formula, theory, remark, ideal work of separation (W_sep) [J/m2]
P3121 Te(10-10) on P2/c ZnWO4(010), ML-r2SCAN+rVV10, this method failed a lab check, 0.3
tetragonal VNi₃ (001)/rhombohedral SbI₃ (101̄1) junction, ML-r2SCAN+rVV10, this method failed a lab check, 2.0
hexagonal BeO (101̄0)/cubic AlAs (110) junction, ML-r2SCAN+rVV10, this method failed a lab check, 0.6
Pnma La2TiO5(100) on Fm-3m K2Te(111), ML-r2SCAN+rVV10, this method failed a lab check, 0.6
"tetragonal AlGaAs₂ (100) [zincblende (110)]/ilmenite-type CaSnO₃ (011̄2) junction, lattice match 2", ML-r2SCAN+rVV10, this method failed a lab check, 1.4
cubic Yb (100)/cubic MgS (100) junction, ML-r2SCAN+rVV10, this method failed a lab check, 0.8
I-42d CuInSe2(101) on P4mm PbTiO3(210), ML-r2SCAN+rVV10, this method failed a lab check, 0.8
trigonal GeO₂ (101̄1)/tetragonal CdSnAs₂ (110) junction, ML-r2SCAN+rVV10, this method failed a lab check, 1.2
bcc Na (110)/tetragonal MgF₂ (101) junction, ML-r2SCAN+rVV10, this method failed a lab check, 0.4
Pm-3m TlCl(110) on P6/mmm VB2(10-11), ML-r2SCAN+rVV10, this method failed a lab check, 0.7
cubic Gd₂O₃ (110)/tetragonal AlGaAs₂ (001) [zincblende (100)] junction, ML-r2SCAN+rVV10, this method failed a lab check, 1.3
rhombohedral Ni₃C (011̄2)/hexagonal Mg (0001) junction, ML-r2SCAN+rVV10, this method failed a lab check, 3.1